β-Al0.75In0.25GaO3/β-In0.5Ga1.5O3 heterojunction, pseudomorphic on β-Al0.5Ga1.5O3(−201) | an ML model of a dielectric-dependent hybrid+SOC (remark: this method failed a lab check) | electron barrier from the first layer into the second: -0.72 eV
SrSnO3/CaZrO3 on K0.5Na0.5TaO3(001) | an ML model of a dielectric-dependent hybrid+SOC (remark: this method failed a lab check) | electron barrier from the first layer into the second: 1.94 eV
SrSnO3/BiScO3 heterojunction, pseudomorphic on BaTi0.25Ge0.75O3(001) | an ML model of a dielectric-dependent hybrid+SOC (remark: this method failed a lab check) | electron barrier from the first layer into the second: 0.55 eV
PbZrO3/CaSnO3 heterojunction, pseudomorphic on SrTiO3(001) | an ML model of a dielectric-dependent hybrid+SOC (remark: this method failed a lab check) | electron barrier from the first layer into the second: 0.26 eV
LaAl0.5Sc0.5O3/KNbO3 heterojunction, pseudomorphic on LaInO3(001) | an ML model of a dielectric-dependent hybrid+SOC (remark: this method failed a lab check) | electron barrier from the first layer into the second: -3.13 eV
BaZr0.25Ge0.75O3/LaScO3 heterojunction, pseudomorphic on KTaO3(001) | an ML model of a dielectric-dependent hybrid+SOC (remark: this method failed a lab check) | electron barrier from the first layer into the second: 2.57 eV
Sr0.5Ca0.5TiO3/LaGa0.5In0.5O3 heterojunction, pseudomorphic on PbSnO3(001) | an ML model of a dielectric-dependent hybrid+SOC (remark: this method failed a lab check) | electron barrier from the first layer into the second: 1.45 eV
KTaO3/NaSbO3 heterojunction, pseudomorphic on Ca0.5Pb0.5Sn0.5Ti0.5O3(001) | an ML model of a dielectric-dependent hybrid+SOC (remark: this method failed a lab check) | electron barrier from the first layer into the second: -1.17 eV
BiInO3/BaZr0.75Ti0.25O3 heterojunction, pseudomorphic on Ca0.5Pb0.5SnO3(001) | an ML model of a dielectric-dependent hybrid+SOC (remark: this method failed a lab check) | electron barrier from the first layer into the second: -0.17 eV
CaHfO3/PbSnO3 heterojunction, pseudomorphic on SrZr0.75Sn0.25O3(001) | an ML model of a dielectric-dependent hybrid+SOC (remark: this method failed a lab check) | electron barrier from the first layer into the second: -2.65 eV
β-AlGaO3/β-AlIn0.25Ga0.75O3 on β-Al1.25Ga0.75O3(010) | an ML model of a dielectric-dependent hybrid+SOC (remark: this method failed a lab check) | electron barrier from the first layer into the second: -0.59 eV
KTaO3/NaSbO3 on BiScO3(001) | an ML model of a dielectric-dependent hybrid+SOC (remark: this method failed a lab check) | electron barrier from the first layer into the second: -1.35 eV